Values estimated by a neural network for real and hypothetical materials (not calculations)

Pd8SnGe2 (space group C2/m, no. 12), Ge and Pd on each other's sites, charge: 0 by ML-DFT-r2SCAN => defect formation energy E_form of a closely spaced antisite pair 1.56 eV
a-SiO2/a-HfO2 interface with Sr–Sc oxide interlayer (cation ratio 75:25) by ML-DFT-r2SCAN (remark: a learned potential made the glass; this method failed a lab check; the HfO2 is largely crystalline) => shift in threshold voltage -0.958 V